Estimates from a network trained on simulations for possibly hypothetical materials (not calculations).

* MgTiSb2O8 [Cmm2]: ML-HSE06 refractive index 2.03
* Al4SiO8 [C2/m]: ML-r2SCAN refractive index 1.70
* BaCdS2 [Cmcm]: ML-HSE06 refractive index 2.27
* Sc2Mg2FeSi2O10 [P21/c]: ML-r2SCAN+U and HSE06 refractive index 1.81